# Values estimated by a neural network for real and hypothetical materials (not first-principles results)

La5IrAs4 (space group I4/m) was studied in ML-DFT (r2SCAN), where its high-frequency dielectric constant equals 14.9.

RbLiMgTe₂ (space group C2, monoclinic) was studied in ML-DFT (r2SCAN), where its optical dielectric constant calculated with r2SCAN equals 4.33.

CdSnGeO₅ (space group C2/c, monoclinic) was studied in ML-hybrid DFT (HSE06), where its high-frequency dielectric constant equals 3.60.

Within ML-DFT (r2SCAN), CaSnAs₂ (space group I4̄2d, tetragonal) is found to have a high-frequency dielectric constant of 9.3.

HgSrSeS (space group R3m) was studied in ML-r²SCAN and r²SCAN+rVV10, where its high-frequency dielectric constant equals 6.09.

PbMgSi₂S₆ (space group C2/c, monoclinic) was studied in ML-DFT (r2SCAN), where its optical dielectric constant calculated with r2SCAN equals 5.86.

Within ML-hybrid DFT (HSE06), ZrSnSi2O7 (space group C2) is found to have a high-frequency dielectric constant of 3.77.

Within ML-r²SCANh, Mg₂CdZnTi₄O₁₂ (space group Pmmn, orthorhombic) is found to have a high-frequency dielectric constant of 4.66.